Predictions of a model fitted to DFT for materials that may not exist (not calculations)

Calculations on the IrTc/Al2O3 interface, with 2 interfacial O atoms per nm² with ML-DFT-r2SCAN (remark: a learned potential made the glass; this method failed a lab check) yield an effective work function of 4.9 eV. With ML-r2SCAN with HSE06 band edges, we obtain for the Si (100)/CuAl2 interface, with interfacial As (remark: this method failed a lab check) an electron barrier of 0.3 eV. Calculations on the (211) surface plane of monoclinic Cu30OsCo9 (Cm) with ML-RPBE yield an adsorption energy of C by RPBE of 2.4 eV. Calculations on the H_i defect in hexagonal DyZnAsO (P63mc) with an ML model of the study of a defect (r2SCAN, against HSE06's band edges) (remark: further charges may be stable) yield a defect's formation energy in mid-gap, under the growth that favours it of 1.0 eV.